Surrogate-model predictions

When the nearest-neighbour pair of Al at a site normally held by Si and substitutional Se on the Si site in 4H-SiC is calculated with ML-predicted HSE06 (remark: shallow levels aren't counted), the ε(0/-1) − E_V is 2.6 eV. We ran ML-estimated HSE06 on W at a site normally held by Zr and an extra Cl atom between lattice sites side by side in m-ZrO2 (remark: shallow levels aren't counted) and found that its -1/-2 charge-state transition energy above the VBM is 4.82 eV. When S on O's site next to Sb on Ga's site in beta-Ga2O3 is calculated with ML-estimated HSE06 (remark: shallow levels aren't counted), the +6/+4 level, VBM-referenced is 0.67 eV. We ran ML-estimated HSE06 on La on Hf's site next to a vacancy of Hf in baddeleyite-type HfO2 (remark: shallow levels aren't counted) and found that its ε(0/-1) referenced to the valence band edge is 1.12 eV.